| crystal | space group | theory | shear modulus of elasticity [GPa] |
|---|---|---|---|
| LaNi2Co2Gd | R-3, no. 148 | ML-r²SCAN | 25 |
| Sn2Al2MnSc | I-42d, no. 122 | ML-r²SCAN | 44 |
| PbBaS4 | C2, no. 5 | ML-r2SCAN+rVV10 | 15 |
| Zr5Sc3SiTe6 | Fddd | ML-r2SCAN+rVV10 | 46 |
| Bi2Te3 | C2/m | ML-r2SCAN+D4 | 13 |
| Mo2V2O11 | C2, no. 5 | ML-r²SCAN | 36 |
| Tc2Pt3Zn | P-3m1, no. 164 | ML-r²SCAN | 96 |
| SnInScGeO4 | R-3, no. 148 | ML-r²SCAN | 26 |
| Ni2SnSiP | I4mm, no. 107 | ML-r²SCAN | 50 |
| ZrSc3C2Se2 | P3m1, no. 156 | ML-r²SCAN | 95 |
| Bi14Ti16Eu7LaSb2 | I-4m2, no. 119 | ML-r²SCAN | 35 |
| Zr6Ge2P | Ima2, no. 46 | ML-r²SCAN | 77 |
| ordered Ba0.2Ca0.8Zn | Cmmm, no. 65 | ML-r²SCAN | 19 |
| ordered Rb2Na1.5Li1.5In0.5Ga0.5O4 | P-1, no. 2 | ML-r2SCAN+U | 24 |
| GaZnAlTa3ZrMg2 | Pma2, no. 28 | ML-r²SCAN | 67 |
| GaCuPt | P3m1, no. 156 | ML-r²SCAN | 40 |